Neural-network predictions for possibly hypothetical materials (not simulated directly):

[ML-r²SCAN+rVV10] PbSnTe2 (R3m), Pb–Sn exchange defect, charge: 0: energy to exchange two nearby atoms = -0.10 eV
[an ML model of a dielectric-dependent hybrid + spin-orbit coupling] PbTiO3/PbSnO3 interface, pseudomorphic on KTaO3(001) (remark: this method failed a lab check): hole barrier from the first layer into the second = 0.59 eV